Estimates, from a fitted model

Each compound, then its ML-estimated bandgap [eV]
Sr$_{3.4}$Ca$_{0.6}$V$_2$Se$_6$O$_{21}$ | 2.89
Na$_{0.96}$K$_{0.04}$V$_2$O$_5$ (space group Pmmn) | 0.87
Si3.95RuB0.05P4 | 1.90
SnSb$_{1.46}$Bi$_{0.54}$Te$_4$ | 0.29
Cu$_{0.7}$S$_{0.8}$Ga$_{0.3}$P$_{0.2}$ | 1.98
As$_2$Be$_2$Sr | 1.36
GdZnO2 | 3.54
Pb$_{0.87}$Sn$_{0.13}$S | 0.60
Ba$_{0.95}$Ca$_{0.05}$Se | 3.43
ZnIn$_{0.2}$Al$_{0.8}$PSe | 2.55
CeTl$_2$P$_{0.1}$As$_{1.9}$S$_7$ | 1.91
SiGe$_{0.94}$Br$_{0.06}$ (space group F$\bar{4}$3m) | 1.12
CrAsS$_4$ | 1.15
BaTlF$_3$ | 4.86
NaSmSeO | 3.46
CaTi2(PO5)2 | 3.32
IrCuBa$_3$O$_6$ | 0.70
NdH₂O₅N | 4.64
ordered K$_{1.5}$Li$_{0.5}$CrO$_4$ | 2.75
GaSe$_{0.6}$Te$_{0.4}$ | 1.77
ReVO$_5$ (space group P4/n) | 1.38
Mo$_{1.03}$V$_{1.03}$S$_3$ | 0.39
As2HgS7Sr | 2.27
InCuSe$_{1.32}$S$_{0.68}$ (space group I$\bar{4}$2d) | 1.09
WK$_3$ClO$_4$ | 5.14
Ag$_{1.4}$K$_{0.6}$MoO$_4$ (space group Fd$\bar{3}$m) | 3.43
SnGe$_{2.7}$Si$_{0.3}$Te$_4$ | 0.57
TiCo$_{0.32}$Ni$_{0.68}$O$_3$ (space group R$\bar{3}$) | 2.25
B$_{0.83}$Y$_{0.17}$H$_3$ | 6.71
Sr$_3$AsP (space group Pm$\bar{3}$m) | 1.37
ZnGdCuS$_3$ | 2.29
K$_{0.7}$Li$_{0.3}$Br | 7.01